Estimated by a model fitted to DFT

formula; theory; remark; result
hexagonal TaS2(0001)/monoclinic Al2O3(100); ML-r2SCAN+rVV10; this method failed a lab check: work of separation; work of interfacial separation 0.36 J/m²
R-3m PtTe(0001) on I4/m Ba2CaWO6(101); ML-r2SCAN+rVV10; this method failed a lab check: work of separation; work of interfacial separation 0.53 J/m²
P63/m Ba4Ta2O9(10-12) on Pna21 ZnCl2(110); ML-r2SCAN+rVV10; -; work of interfacial separation 1 J/m²
cubic ScSe(100)/tetragonal Cu2CdSiTe4(103); ML-r2SCAN+rVV10; this method failed a lab check: work of separation; work of interfacial separation 0.74 J/m²
orthorhombic Ni2Ge(101)/monoclinic CaGa4O7(100); ML-r2SCAN+rVV10; this method failed a lab check: work of separation; work of interfacial separation 1.7 J/m²
Im-3m V(100) on F-43m BeTe(100); ML-r2SCAN+rVV10; this method failed a lab check: work of separation; work of interfacial separation 2.25 J/m²
cubic LiGa(100)/hexagonal Ru(10-10); ML-r2SCAN+rVV10; -; work of interfacial separation 3.36 J/m²
cubic Ir(100)/hexagonal Ho(0001); ML-r2SCAN+rVV10; -; work of interfacial separation 5.36 J/m²
Ccce AuSn4(001) on Pm-3m ScPt(110); ML-r2SCAN+rVV10; -; work of interfacial separation 1.67 J/m²
monoclinic As2Se3(010)/orthorhombic CaB2O4(001); ML-r2SCAN+rVV10; -; work of interfacial separation 0.27 J/m²
tetragonal Pd4Se(001)/orthorhombic Sr2Sn(100); ML-r2SCAN+rVV10; this method failed a lab check: work of separation; work of interfacial separation 2.78 J/m²
rhombohedral MgTiO3(01-12)/HfO2(110) [Pca21]; ML-r2SCAN+rVV10; -; work of interfacial separation 2.21 J/m²
Al-terminated Ti3AlC2(0001) covered by Pt(111); ML-r2SCAN+rVV10; this method has passed no lab check, and failed one on pairs that react; work of separation (WoS) 4.86 J/m²
orthorhombic NiSi(111)/rhombohedral RbLuO2(10-14); ML-r2SCAN+rVV10; this method failed a lab check: work of separation; work of interfacial separation 1.07 J/m²
LiTaO3(11−20) covered by La(001); ML-r2SCAN+rVV10; this method failed a lab check: a work of adhesion's change between two substrates; work of separation (WoS) 1.72 J/m²
tetragonal MoO2(100)/tetragonal CuGaSe2(103); ML-r2SCAN+rVV10; this method failed a lab check: work of separation; work of interfacial separation 0.9 J/m²
orthorhombic ScGe(111)/orthorhombic ZnGeN2(010); ML-r2SCAN+rVV10; this method failed a lab check: work of separation; work of interfacial separation 1.91 J/m²
P21/m Pt6Si5(001) on P4/mmm FePt(100); ML-r2SCAN+rVV10; -; work of interfacial separation 4 J/m²
cubic Pb(111)/cubic BaZrO3(110); ML-r2SCAN+rVV10; this method failed a lab check: work of separation; work of interfacial separation 0.55 J/m²
Pm-3n Nb3Au(110) on P-6m2 TaN(11-20); ML-r2SCAN+rVV10; -; work of interfacial separation 4.32 J/m²
cubic Nb(110)/rhombohedral LaAlO3(01-12); ML-r2SCAN+rVV10; this method failed a lab check: work of separation; work of interfacial separation 1.71 J/m²
hexagonal Sc5Ge3(10-10)/cubic Ge(110); ML-r2SCAN+rVV10; this method failed a lab check: work of separation; work of interfacial separation 2.73 J/m²
corundum-type In2O3(01−12) covered by Bi(0001); ML-r2SCAN+rVV10; this method failed a lab check: a work of adhesion's change between two substrates; work of separation (WoS) 0.59 J/m²
cubic ErMg(100)/tetragonal ZrO2(001); ML-r2SCAN+rVV10; this method failed a lab check: work of separation; work of interfacial separation 2.92 J/m²